Estimates for ideal, clean interfaces

Formula; Theory; Remark; Work of separation [J/m²]
P63mc GaN(10-10) on P-31m BaSb2O6(10-11); ML-estimated r2SCAN+rVV10; -; 1.96
cubic TiW(111) [bcc (111)]/hexagonal Ti3AlC2(0001) stack; ML-estimated r2SCAN+rVV10; -; 4.26
hexagonal BaAgSb(0001)/tetragonal TlInTe2(100) stack; ML-estimated r2SCAN+rVV10; -; 0.55
I-42d MgGeP2(001) on P-4m2 AlGaAs2(100) [zincblende (110)]; ML-estimated r2SCAN+rVV10; -; 1.57
W(111) (Im-3m)/orthorhombic ZrGeTe4(010) stack; ML-estimated r2SCAN+rVV10; this method failed a lab check: work of separation; 1.97
tetragonal FePd(001)/tetragonal CoPt(101) stack; ML-estimated r2SCAN+rVV10; -; 4.56
Pm-3m TbHg(100) on C2/c ZnSiO3(110); ML-estimated r2SCAN+rVV10; this method failed a lab check: work of separation; 2.42
P-31m Ta2N(0001) on Pm-3m SrMg(111); ML-estimated r2SCAN+rVV10; -; 2.7
cubic VTc(111)/cubic YbHg(111) stack; ML-estimated r2SCAN+rVV10; -; 2.68
cubic TiC(100)/hexagonal Sr(0001) stack; ML-estimated r2SCAN+rVV10; -; 1.61
orthorhombic LaYO3(110)/monoclinic SrBiO3(011) stack; ML-estimated r2SCAN+rVV10; -; 1.94
hexagonal Be(10-10)/cubic ScAl3(111) stack; ML-estimated r2SCAN+rVV10; -; 2.58
P-31c Ti3O(0001) on Pnma Ni2Si(001); ML-estimated r2SCAN+rVV10; -; 4.89
cubic KBr(110)/orthorhombic BaZnOS(110) stack; ML-estimated r2SCAN+rVV10; -; 0.68
I41/amd Mo2N(100) on P63/mmc Ti2AlN(0001); ML-estimated r2SCAN+rVV10; -; 4.75
cubic Co2FeAl(110)/orthorhombic ZrGe(110) stack; ML-estimated r2SCAN+rVV10; -; 2.9
hexagonal Zr5Ge3(0001)/orthorhombic Cs2Se3(110) stack; ML-estimated r2SCAN+rVV10; this method failed a lab check: work of separation; 2.18
Fm-3m InTe(111) on Fd-3m LaRu2(100); ML-estimated r2SCAN+rVV10; -; 2.32
P63/mmc Hf(10-11) on Fm-3m PbS(111); ML-estimated r2SCAN+rVV10; this method failed a lab check: work of separation; 2.17
P63/mmc Ru(10-10) on Pm-3m YbHg(110); ML-estimated r2SCAN+rVV10; -; 3.26
Pb(001) on MoN-ended MoN(11−20) (δ-MoN structure); ML-estimated r2SCAN+rVV10; this method has passed no lab check, and failed one on pairs that react; 1.42
trigonal Ti3O(10-11)/orthorhombic SrCO3(101) stack; ML-estimated r2SCAN+rVV10; this method failed a lab check: work of separation; 1.22
cubic Ti3InN(100)/cubic ScSb(100) stack; ML-estimated r2SCAN+rVV10; -; 3.07
I-42d ZnGeP2(100) on Pca21 CoAsS(100); ML-estimated r2SCAN+rVV10; -; 1.19
tetragonal Ba2ZrO4(001)/cubic BaF2(110) stack; ML-estimated r2SCAN+rVV10; -; 0.92
hexagonal Mo2GaC(0001)/orthorhombic NiSi(001) stack; ML-estimated r2SCAN+rVV10; -; 4.26
cubic SmRh(111)/tetragonal Ti5Se4(110) stack; ML-estimated r2SCAN+rVV10; -; 1.95
tetragonal Ti4O5(101)/cubic TiRe(111) stack; ML-estimated r2SCAN+rVV10; -; 4.63
Zr(0001)/MgCO3(10−14) (calcite structure) stack; ML-estimated r2SCAN+rVV10; this method failed a lab check: a work of adhesion's change between two substrates; 0.91
hexagonal C(0001)/rhombohedral ZnTiO3(0001) stack; ML-estimated r2SCAN+rVV10; this method failed a lab check: work of separation; 0.42
cubic GaP(111)B/cubic Na2S(111) stack; ML-estimated r2SCAN+rVV10; -; 0.86
tetragonal In(101)/tetragonal Co2B(110) stack; ML-estimated r2SCAN+rVV10; -; 3.07